Estimates, from a fitted model

Columns: ML-estimated lattice component of the thermal conductivity [W/(m K)]; ML-estimated Debye temperature [kelvins]; ML-estimated formation enthalpy [eV/atom]
GeSc3SbS7, 1.78, 310, -1.4
AuP2, 2.51, 280, -0.13
Te3FeSn, 1.42, 160, -0.21
AuSb2Se, 0.79, 170, -0.15
ordered SnS0.5Se0.5, 0.93, 200, -0.49
TaP0.747Ga0.083, 7.0, 360, -0.79
TiGeIr2 (Fm-3m), 4.91, 260, -0.68
AlSiTe3 (R-3), 1.90, 190, -0.37
Cr3Ta2, 20.0, 410, -0.08
Mn0.95Fe0.05B2, 51, 830, -0.23
InAs0.95P0.05, 15.6, 250, -0.30
Te4ZnAg2Ge, 0.85, 180, -0.21
Hf3K10P10S36, 0.74, 210, -1.0
Gd18Ti2Mn3S7, 2.44, 220, -1.0
MgSb2Sn, 4.89, 220, -0.21
MgSb2S, 2.56, 250, -0.64